Predictions of a model fitted to DFT for possibly hypothetical materials (not first-principles results):

When Al_Si in SrSiO₃ (#221) is calculated with an ML model of the study of a defect (r²SCAN, against HSE06's band edges) (remark: further charges may be stable), the defect's formation energy in mid-gap, under the growth that favours it is -1.69 eV.

When the (001) surface of La8MgN5 (P4mm) is calculated with ML-r2SCAN, the surface energy is 0.61 J/m².